Task: estimate the ML-r2SCAN+rVV10 result for the Sb_Ge–Ge_Sb double antisite in Sb₄GeTe₇ (space group P3̄m1) (charge: 0).
Answer: energy to exchange two nearby atoms 0.1 eV

Q: What does ML-r2SCAN give for the Au_Ti–Ti_Au double antisite in Sc₂TiAu₆ (space group P6̄) (charge: 0)?
A: The energy to exchange two nearby atoms is 1.3 eV.

Task: estimate the ML-r2SCAN result for the Zn_S–S_Zn double antisite in Zn₃PbS₂O₁₀ (space group C2/c) (charge: 0).
Answer: energy to exchange two nearby atoms 4.0 eV

Task: estimate the ML-r2SCAN result for Ca and Zn on each other's sites in CaZn2N2 (space group P-3m1) (charge: 0).
Answer: energy to exchange two nearby atoms 2.8 eV

Task: estimate the ML-r2SCAN result for the Al_Pd–Pd_Al double antisite in Sr₃PdAl₁₀O₂₀ (space group C2/m) (charge: 0).
Answer: energy to exchange two nearby atoms 0.7 eV

Q: What does ML-r2SCAN give for the Zr_Ta–Ta_Zr double antisite in ZrTaN₃ (space group R3̄) (charge: 0)?
A: The energy to exchange two nearby atoms is 0.4 eV.

Q: What does ML-r2SCAN give for the Zr_Ge–Ge_Zr double antisite in Zr₃Ge (space group Pnma) (charge: 0)?
A: The energy to exchange two nearby atoms is 2.8 eV.

Q: What does ML-r2SCAN give for the Al_Hf–Hf_Al double antisite in HfAl₂ (space group I4₁/amd) (charge: 0)?
A: The energy to exchange two nearby atoms is 2.3 eV.